Estimates for ideal, clean interfaces

ML-estimated r²SCAN+rVV10 gives a hexagonal AlN(112̄0)/α-BiTaO₄(010) junction a W_sep of 1.8 J/m².
ML-estimated r²SCAN+rVV10 gives a hexagonal Mg(0001)/wurtz-stannite Cu₂HgSiSe₄(010) junction (remark: this method failed a lab check: work of separation) a W_sep of 0.6 J/m².